Values estimated by a neural network for real and hypothetical materials (not simulated directly).

With ML-r2SCAN with HSE06 band edges, we obtain for Pd5B2 on N-terminated diamond(111) (remark: this method failed a lab check) a Schottky barrier height for electrons of 0.71 eV.